non-crystalline Se-As (35 at.% As, balance Se) / ML-r2SCAN+D3 (remark: a learned potential made the glass) / energy of formation per atom: -0.01 eV atom⁻¹
(110)-oriented Pd8In2Al surface [Immm, No. 71] / ML-PBEsol / specific surface energy: 1.54 J m⁻²
In3Al3SiS8 [P-1, No. 2] / ML-r²SCAN / optical permittivity ε_opt: 6.37
CeSnF7 [P2_1, No. 4] / ML-r2SCAN and HSE06 / static k value: 7.1
Ag2InAlTe4 [I-4, No. 82] / ML-r2SCAN+rVV10 / effective mass of electrons: 0.117 m0
Sc5Au2Si2 [P-1], (10-1) surface / ML-r²SCAN / WF: 3.41 eV
Ca8AlRh7F40 [P-1, No. 2] / ML-r²SCAN / bulk modulus B: 60 GPa
Hf7MoN8 [Fm-3m, No. 225] / ML-r2SCAN+rVV10 / elastic shear modulus: 172 GPa
junction between Ga0.75In0.25P and Ge0.59375Si0.40625, strained to Ge (110) / ML-HSE06 + spin-orbit coupling (remark: this method failed a lab check) / band offset CBM(Si0.40625Ge0.59375) − CBM(In0.25Ga0.75P): -0.32 eV
PtAu2Sn6 [P-31m, No. 162] / ML-r²SCAN / bulk modulus B: 78 GPa
non-crystalline magnesium silicon aluminum yttrium oxide (Mg0.41Si0.31Al0.25Y0.03O1.45) / an ML model of a learned potential / mass per unit volume: 2.80 g/cm³
junction between AlSb0.125As0.875 and AlSb0.1875As0.8125, strained to GaAs (001) / ML-HSE06 + spin-orbit coupling (remark: this method failed a lab check) / band offset CBM(AlAs0.8125Sb0.1875) − CBM(AlAs0.875Sb0.125): -0.01 eV
P42/mnm MgF2(100) on P3121 AlPO4(10-10) / ML-r2SCAN+rVV10 with HSE06 band edges / band offset VBM(MgF2) − VBM(AlPO4): -0.63 eV
Cu14Ni5Ge5 [Ibam, No. 72] / ML-r²SCAN / intrinsic resistivity at 300 K: 18.9 micro-ohm cm
BaHI [P4/nmm, No. 129] / ML-r2SCAN and r2SCAN+rVV10 / optical permittivity ε_opt: 4.14
Ni5Ga3/β-Ga2O3(001) / ML-r2SCAN with HSE06 band edges (remark: this method failed a lab check) / n-type Schottky barrier: 0.98 eV
IrSiS [P21] / ML-r²SCAN / elastic shear modulus: 109 GPa
LiPbZnTaO6 [R3, No. 146] / ML-r2SCAN+rVV10 / hole mass: 3.01 m0
NaSn2I5 [Cmcm, No. 63] / ML-r²SCAN / elastic shear modulus: 4.67 GPa
Ba8Ti3Ta4O24 [P4/mmm, No. 123] / ML-r²SCAN / predicted bandgap energy: 2.15 eV
junction between Ge0.21875Si0.78125 and Si, strained to Si0.75Ge0.25 (110) / ML-HSE06 + spin-orbit coupling (remark: this method failed a lab check) / band offset CBM(Si) − CBM(Si0.78125Ge0.21875): -0.12 eV
AgMg2GaTe4 [I-42m, No. 121] / ML-r2SCAN and HSE06 / optical permittivity ε_opt: 6.48
amorphous La79W21 oxide / ML-r2SCAN+rVV10 (remark: a learned potential made the glass) / ΔE_form: -3.38 eV atom⁻¹
Pd2ThS4 [I4_1/a, No. 88], substitutional Dy on the Pd site / ML-HSE06 (remark: further charges may be stable; 4f levels left out) / (+/0) level relative to the valence band maximum: 1.68 eV